Rough figures, taken from calculations and perturbed at random.

In the approximate DFT-HSE06 description of a pair made of lithium substituting for magnesium and a vacant oxygen site in MgO, the Eb (energy cost of separating the pair) for (Li_{Mg}–Va_{O}) (q = -1) formed from Li_{Mg} (q = -1) + Va_{O} (q = 0) is -0.4 eV.
System: As on Si's site next to interstitial C in diamond cubic Si (Fd-3m); functional: approximate DFT-HSE06; Eb (energy cost of separating the pair) for (As_{Si}–C_{i}) (q = -1) formed from As_{Si} (q = +1) + C_{i} (q = -1) + e⁻: 0.95 eV.
Density functional theory with approximate DFT-HSE06 puts the Eb (energy cost of separating the pair) for (In_{Si}–S_{Si}) (q = +1) formed from In_{Si} (q = -1) + S_{Si} (q = +2) for In on Si's site next to S on Si's site in diamond cubic Si (Fd-3m) at about 2.16 eV.
At the approximate DFT-HSE06 level, the Eb (energy cost of separating the pair) for Fermi level at the host's own trapped hole's level for a fluorine divacancy in α-CaF2 is -0.7 eV.
For the Eb (energy cost of separating the pair) for Fermi energy at mid-gap for a beryllium divacancy in wurtzite BeO (remark: v_Be–v_Be(-4) may not be converged; v_Be–v_Be can rearrange into a lower defect), the approximate DFT-HSE06 value is -2.13 eV.
